Compound & Symmetry & Method & Refractive index n \\
\hline
KYbAs₂O₇ & P2₁/c, no. 14 & ML-HSE & 1.63 \\
Cu₉Ag₃Te₁₆Cl₄ & C2, no. 5 & ML-r2SCAN, of the electrons alone, at long wavelengths & 3.8 \\
TiSnO₄ & Cmmm, no. 65 & ML-HSE & 2.2 \\
Tb2ZnCoO6 & R-3 & ML-HSE & 2.4 \\
Ta₂RuPtSn₂ & P-3, no. 147 & ML-r²SCAN & 4.4 \\
Ca2AlNbO6 & P21/c & ML-r²SCAN & 2.1 \\
Ca2K3AsO6 & C2/m & ML-r²SCAN & 1.8 \\
Ba₂CO₂I₂ & C2/m, no. 12 & ML-HSEsol, of the electrons alone, at long wavelengths & 1.8 \\
Sc₃MnGaTe₇ & P6₃, no. 173 & ML-HSE & 3.3 \\
Na₂GeTeO₆ & R3, no. 146 & ML-r2SCANh, of the electrons alone, at long wavelengths & 1.7 \\
Ho₂BeO₄ & C2/m, no. 12 & ML-HSE & 1.9 \\
Na₅VSe₄F₂ & Amm2, no. 38 & ML-r²SCAN & 2.2 \\
BiPtSbO₆ & P-31c, no. 163 & ML-r2SCAN+U and HSE06 & 2.3 \\
Cs₂HfO₃ & P4/mbm, no. 127 & ML-r2SCAN0, of the electrons alone, at long wavelengths & 1.7 \\
SrVNiC2O8 & R-3 & ML-HSE & 1.8 \\
NaHgI₃ & Cmc2₁, no. 36 & ML-r2SCAN, of the electrons alone, at long wavelengths & 2.1 \\
LaGaWO6 & P42/mnm & ML-r²SCAN & 2.2 \\
calcium selenogallate & Fddd, no. 70 & ML-r²SCAN & 2.5 \\
CsRbCa2Bi2 & P4mm & ML-HSE & 2.5 \\
CdMg₄Te₅ & P4/mmm, no. 123 & ML-r2SCAN and r2SCAN+rVV10 & 2.7 \\
Si(OH)Br & C2/m & ML-HSE & 1.63 \\
FeSeO3 & P-1 & ML-HSE & 1.9 \\
K₃GeF₇ & P4/mbm, no. 127 & ML-r²SCAN & 1.41 \\
CdGa18P18Se & P1 & ML-r2SCANh, of the electrons alone, at long wavelengths & 3.0 \\